# Predictions of a model fitted to DFT for real and hypothetical materials

When the (3 1 0) facet of CeZr₃MnAl₂Co₂ [I4/m] is calculated with ML-RPBE, the Ead of O using RPBE is -2.49 eV. We ran ML-r2SCAN+rVV10 on BL Al₄Te₃Se₃ (remark: this method failed a lab check) and found that its reversible work of separation per unit interface area is 0.245 J/m². When amorphous Sb29Ag21Se50 is calculated with ML-r2SCAN+rVV10 (remark: a learned potential made the glass), the density (d) is 6.05 g/cm^3. When Sr₂GeO₄ [Pnma] is calculated with ML-HSE06, the electronic part of the relative permittivity (εel) is 2.88.